Estimates, from a fitted model

Columns: ML-estimated highest phonon frequency [wavenumbers]; ML-estimated bulk modulus [GPa]; ML-estimated heat conductivity [W m⁻¹ K⁻¹]; ML-estimated average volume per atom [Å³ per atom]
Ge4 Lu2 O12 Zn1 910 130 3.87 12.85
Ba3Mg0.98Ni0.02Si2O8 980 100 2.62 14.16
Cl6 Fe1 H4 Mn1 N1 1700 21 1.16 17.40
orthorhombic V0.2Mn0.8N2H [P212121] 2400 73 6.1 10.13
Mg2As1.97P0.03O7 1000 110 5.3 11.71
rubidium cobalt hydride (RbCoH3) 1700 25 4.37 14.32
MgMnCr2SiO7 890 160 2.81 10.43
cubic Sn0.9824Te0.96S0.04 [Fm-3m] 48 38 3.20 31.5
Ni4 S3 Si1 470 130 10.7 13.89
As1 Ba1 F9 Ge1 720 30 0.89 15.12
cesium niobium chloride (CsNbCl6) 370 11 0.70 29.4
rubidium sodium tantalum nitride (Rb3NaTaN3) 830 35 1.30 21.8
titanium yttrium oxide (Ti0.67Y0.33O1.9) 840 160 2.92 11.60
rhombohedral Ni3 O6 Se1 [R3] 750 160 5.7 10.35
Sr4As2.57P0.03 190 40 1.32 32.0
neodymium manganese oxide (Nd2Mn2O7) 680 180 3.96 11.61
Co2O3 670 240 17.2 8.95
La2MnNi0.98Ca0.02O6Pb0.1 660 150 2.79 11.74
RbAl(NF2)4 1400 15 1.08 14.90
Ge4 S1 Te3 220 37 1.00 25.8
scandium tin selenide (Sc2Sn2Se7) 280 34 1.47 25.7
Nb3LiCu4O12 870 100 2.11 11.58
cubic iron nitride (FeN2) [Pa-3] 940 250 46.9 7.93
Sr3NiN1.98F0.02O 740 79 2.33 18.27